* Mn2Co30Si2Ni2Pt5 in Cmmm: ML-r2SCAN meta-GGA magnetic moment per atom 1.641 μB/atom
* Ca2Ag2Ga in No. 71: ML-r2SCAN meta-GGA R(550 nm) 71.4 %
* ScPd4Zn3 in No. 166: ML-r2SCAN meta-GGA transverse elastic wave velocity vt 1.54 km/s
* Sn0.49In0.22Zn0.2W0.09O1.78 glass: ML-r2SCAN+rVV10 (remark: a learned potential made the glass) ⟨CN_cation⟩ 5.51
* Zr4PtSi in No. 124: ML-r2SCAN meta-GGA resistivity × MFP along the best axis 14.0 ×10⁻¹⁶ Ω m²
* Ac3NbO7 in No. 115: ML-HSE06, of the electrons alone, at long wavelengths optical anisotropy Δn 0.022
* Ba6IrTi5O18 in P3m1: ML-r2SCAN meta-GGA equivalent Debye temperature for the first phonon frequency moment 596 K
* V3Co3Sn4 in No. 1: ML-r2SCAN meta-GGA magnetic moment per atom 0.001 μB/atom
* Sc3Ni4Sn4 in No. 71: ML-r2SCAN meta-GGA single-crystal elastic constant C11 162 GPa
* Zr2S5 in No. 12: ML-r2SCAN+rVV10 cohesive energy Ec 5.41 eV per atom
* MgZr11Sc2P13 in No. 162: ML-r2SCAN meta-GGA absorptive part of the interband relative permittivity at 1.25 eV 17.3
* V2Ni2IrPtZn2 in No. 115: ML-r2SCAN meta-GGA single-crystal elastic constant C66 22.6 GPa
* MgAg3Sn in No. 11: ML-r2SCAN meta-GGA ρ_calc 8.11 g/cc
* MgNi5Sb2 in No. 123: ML-r2SCAN meta-GGA (remark: probably metallic, and in good metals electrons carry most of the heat) minimum lattice thermal conductivity 0.92 W/m-K
* Sc2TiMnRe2Pt2 in No. 147: ML-r2SCAN meta-GGA N(EF) 0.514 per eV per atom
* FrK2Ca2Cl7 in I4/mmm: ML-r2SCAN+rVV10 in-plane (ab) electron effective mass 0.42 mₑ